Learned estimates of DFT results for real and hypothetical materials (not first-principles results).

When Eu14TaGa7NiBr7 in Amm2 is calculated with ML-DFT (r2SCAN) (remark: probably metallic, and in good metals electrons carry most of the heat), the κL,min is 0.389 W/(m K).

We ran ML-DFT (r2SCAN) on La4FeIr3 in Pmm2 (remark: probably metallic, and in good metals electrons carry most of the heat) and found that its κL,min is 0.404 W/(m K).

We ran ML-DFT (r2SCAN) on SrMn4Cu8Sn3S12O4 in C2 and found that its κL,min is 0.754 W/(m K).

We ran ML-DFT (r2SCAN) on Hf4Pd2Al in R-3m (remark: probably metallic, and in good metals electrons carry most of the heat) and found that its κL,min is 0.603 W/(m K).

We ran ML-DFT (r2SCAN) on SrHfGe2Sb2Pd8Au in I-4m2 (remark: probably metallic, and in good metals electrons carry most of the heat) and found that its κL,min is 0.638 W/(m K).

When CaRu2Ga2 in Amm2 is calculated with ML-DFT (r2SCAN) (remark: probably metallic, and in good metals electrons carry most of the heat), the κL,min is 0.814 W/(m K).

We ran ML-DFT (r2SCAN) on Tm2Au2In in I4/m (remark: probably metallic, and in good metals electrons carry most of the heat) and found that its κL,min is 0.473 W/(m K).

We ran ML-DFT (r2SCAN) on Mg5Al3Ir2Pd4 in P6_3/mmc (remark: probably metallic, and in good metals electrons carry most of the heat) and found that its κL,min is 0.88 W/(m K).